Every entry in this file is a machine-learned estimate of what the listed functional would return, not a calculated or measured result. Some random noise has been added.

ML-HSE06 puts the total binding energy (energy released on assembling the neutral cluster from isolated neutral defects) for a vacancy whose nearest neighbours include one As and one In in Si-I at about 3.96 eV.
For Sn on the Si sublattice at the interface that SiGe(001) forms with Y3Si5 (AlB2 type with ordered vacancies) (remark: an idealized interface), the segregation energy at the ML-r2SCAN level of theory is -0.4 eV.
For the best-site segregation energy for the tin (white tin)/silicon(111) heterointerface hosting one Al atom in place of a host Si atom (remark: an idealized interface), the ML-r2SCAN value is -0.7 eV.
Within the ML-r2SCAN approximation, the work of separation after relaxation for a film of molybdenum(110) on ditungsten carbide (111) with 0.57 ML of S at the interface (remark: not checked against measurements) takes the value about 1.4 J m-2.
For reference, the ML-r2SCAN dopant segregation energy for the Ta interstitial at the boundary between silicon(111) and a film of Ti3Ga (remark: an idealized interface) is -3.66 eV.
In ML-r2SCAN, the bulk-to-interface transfer energy (dopant energy at the best interface site minus that in the semiconductor) associated with the Cl interstitial at the tantalum carbide/germanium(110) interface (remark: an idealized interface) is -2.5 eV.
According to ML-r²SCAN+rVV10, the relaxed adhesion energy (work per area to split the interface, minimized over which surface keeps the impurity) for osmium dioxide (110) coated with titanium nitride (001), with C at an areal density of 10.0 nm^-2 at the boundary (remark: this method has passed no lab check, and failed one on pairs that react) equals about 1.74 J m-2.
The ML-r2SCAN data give the segregation energy per atom (most stable interface position minus a position inside the semiconductor) for substitutional As sitting between the purple plague film and the silicon(001) surface (remark: an idealized interface) as about -1.0 eV.
